Values estimated by a neural network for known or invented materials.

* Cu8Ge4HoTe15Zn4 (Cm): ML-HSEsol (remark: 4f levels left out) estimated E_g 0.00 eV
* Cu5InO4 (C2/c), evaluated at temperature T = 300 K: ML-r2SCAN κ_L (isotopically pure) 4.4 W/m-K
* B6O13Zn4 (I-43m): ML-r2SCAN hole mass 5.0 m0
* palladium(001)/β-silicon nitride-type silicon nitride (10−10) interface: ML-r²SCAN+rVV10 with HSE06 band edges electron Schottky barrier 4.00 eV